Estimates from a network trained on simulations for possibly hypothetical materials

[ML-DFT-r2SCAN] rhombohedral PbMgF6 (R-3): crystal density = 5.20 g/cm^3
[ML-r²SCAN+rVV10] La7Lu7Al2Se24 (Cmcm): effective mass of electrons along the crystallographic c axis = 0.85 m_e
[ML-DFT-r2SCAN] tetragonal Mg2NiCa3Ga4 (P-4m2): hydrostatic bulk modulus = 47 GPa
[ML-DFT-r2SCAN] Rb10Ba9Au3O16 (P-3m1): wavelength at the reflectance minimum = 589 nm
[ML-r²SCAN+rVV10] Cu(111) on YF3(111) (β-YF3 structure): interfacial spacing d = 2.00 Å
[ML-r²SCAN+U] orthorhombic Ta3V12PtO32 (Amm2): largest atom-resolved magnetic moment = 1.23 Bohr magnetons
[ML-DFT-r2SCAN] tetragonal Hf2Ir2Mg (P4/mbm): imaginary dielectric function ε_2 (interband only) at 1.25 eV = 23.8
[ML-DFT-r2SCAN] rhombohedral Ti2Fe2Ni11Rh4W4 (R-3m): real dielectric function ε_1(633 nm) = 1.5